Estimates, from a fitted model

# ML-estimated polycrystalline bulk modulus [GPa]; ML-estimated thermal conductivity [W/(m K)]; ML-estimated formation enthalpy [eV/atom]; ML-estimated melting point [kelvin]
Pb3CuNd2: 62 12.5 -0.56 1300
Co4SiC4: 220 10.1 0.03 1500
CsCl3: 9 0.55 -1.22 450
MoGa3P5: 90 6.7 -0.43 1400
Mg1.64Fe1.36O4: 170 9.3 -2.34 1800
ScCoSr2PO3: 100 5.3 -2.62 1900
GdFCrO4 (Pnma): 71 2.67 -2.77 1400
LiAlC4N4: 22 4.82 -0.17 500
SnCl4: 8 1.25 -1.07 290
Ga2SiO5: 150 6.5 -2.61 1800
F3As: 9 1.29 -2.19 300
Cr2O5Te: 110 4.15 -1.88 1700
Bi12S: 36 5.0 -0.02 560
Hg0.6Zn0.4S: 63 1.03 -0.52 1200
H2Se (hydrogen selenide): 7.9 4.19 -0.06 300
Mn(SH)2: 21 3.16 -0.53 790